Properties predicted by machine learning:

ML-r²SCAN run on Ga8Si3PO4 (Amm2, #38) finished: elastic constant (C12) = 51 GPa
ML-r²SCAN run on SrGa4 (I4/mmm) finished: elastic constant (C12) = 40 GPa